Estimates, from a fitted model

Each compound, then its ML-estimated coefficient of thermal expansion [10⁻⁶/K]
HfFe₂Al = 11
KSrBr₃ = 34
Cu₀.₉Ag₀.₁ = 16
CsFeSiO4 = 11
NaSmCl₄O₁₂ = 36
Li₂₄Sn₁₃₆ = 19